* AlV–Al2O3 interface: ML-DFT-r2SCAN (remark: a learned potential made the glass) work per unit area to separate the interface without relaxation 1.49 J/m²
* bilayer VGeTe3: ML-r2SCAN+rVV10 (remark: this method failed a lab check) reversible work of separation per unit interface area 0.299 J/m²
* Sr3AsN (Pnma): ML-r2SCAN+rVV10 shear modulus G 33.6 GPa
* Ag3GeF7 (Cm): ML-DFT-HSE06 estimated bandgap 2.78 eV
* TiSc2AlC2 (P63/mmc): ML-DFT-r2SCAN room-temperature resistivity 24.3 micro-ohm cm
* KZrPS5 (C2/m): ML-r2SCAN+rVV10 estimated bandgap 2.03 eV
* Rb2Li3Al3Tl6F20(211) surface (Fm-3m): ML-r2SCAN+rVV10 ionization energy 6.48 eV
* Li3InO3(21-31) surface (R-3c), from the bulk band edges: ML-DFT-HSE06 ionization energy 5.97 eV
* FeIrTa2O8 (Cmm2): ML-r2SCAN+U estimated bandgap 0.40 eV
* ScPS4 (scandium thiophosphate) (C2/m), temp. 300 K: ML-r2SCAN+rVV10 isotopically pure lattice thermal conductivity 3.6 W m-1 K-1
* cubic NaF(100) on top of rhombohedral MgPdF6(01-12): ML-r2SCAN+rVV10 with HSE06 band edges Ev(NaF) - Ev(MgPdF6) 1.90 eV
* 44.9Ga2O3·55.1SnO2 glass: ML-DFT-r2SCAN (remark: a learned potential made the glass) static dielectric constant ε0 13.0
* Co3Si(100) surface (Fm-3m): ML-DFT-r2SCAN specific surface energy 2.55 J/m²
* In2FeIrRh8 (P31m): ML-DFT-r2SCAN plasma energy ħω_p 3.20 eV
* In0.6875Al0.3125As0.3125P0.6875/AlAs1−xSbx (x = 0.625) (substrate: GaAs(001)): ML-HSE06 + spin-orbit coupling (remark: this method failed a lab check) Ev(In0.6875Al0.3125As0.3125P0.6875) - Ev(AlAs0.375Sb0.625) -0.74 eV
* Ge25Sb22Te21Se32 glass: ML-r2SCAN+rVV10 (remark: a learned potential made the glass) formation energy -0.06 eV per atom
* Mo3Ba–Al2O3 interface: ML-DFT-r2SCAN (remark: a learned potential made the glass) work per unit area to separate the interface without relaxation 1.88 J/m²
* Ba2SrTeO6(01-1) surface (P-1): ML-DFT-r2SCAN specific surface energy 1.08 J/m²
* amorphous Y49Al48Hf3 oxide: ML-r2SCAN+rVV10 (remark: a learned potential made the glass) volumetric mass density 4.47 g cm⁻³
* Nb6MnAl (Pm-3): ML-DFT-r2SCAN enthalpy of formation -0.14 eV per atom
* InxAl1−xAs (x = 0.4375)/InxAl1−xAs (x = 0.375) (substrate: MgSe(110)): ML-HSE06 + spin-orbit coupling (remark: this method failed a lab check) Ev(In0.4375Al0.5625As) - Ev(In0.375Al0.625As) 0.01 eV
* NaMn3Si2As(01-12) surface (R3): ML-DFT-r2SCAN specific surface energy 0.86 J/m²
* Mg2PbS4 (I-4): ML-DD-r2SCANH with spin-orbit coupling estimated bandgap 2.63 eV
* amorphous Ti27Zn14Te59: ML-r2SCAN+rVV10 (remark: a learned potential made the glass) formation energy -0.43 eV per atom